Output of a DFT surrogate for real and hypothetical materials

ML-r²SCAN predicts that cubic BePo in No. 216 (for T = 300 K) has a lattice thermal conductivity without isotope scattering of 58 W/m·K.

ML-r²SCAN predicts that ThNH in Pnma (at 300 K) has a lattice thermal conductivity without isotope scattering of 13 W/m·K.

ML-r2SCAN+rVV10 gives SrPo in F-43m (temperature: 300) a direction-averaged phonon thermal conductivity of the isotopically pure crystal at 300 K from the Boltzmann transport equation with r2SCAN of 1.8 W/m·K.

ML-r2SCAN+U predicts that triclinic Li2ZnMo2O8 in No. 1 (for T = 300 K) has a lattice thermal conductivity without isotope scattering of 1.5 W/m·K.